Predictions of a model fitted to DFT for possibly hypothetical materials:

tetragonal Fe2B(101) on top of X1-La2SiO5(010) was studied in ML-r2SCAN+rVV10 with HSE06 band edges (remark: this method failed a lab check), where its barrier height Φ_Bn equals 2.37 eV. tetragonal FePd(001) on top of monoclinic Pb2O3(10-1) was studied in ML-r2SCAN+rVV10 with HSE06 band edges (remark: this method failed a lab check), where its barrier height Φ_Bn equals 0.38 eV.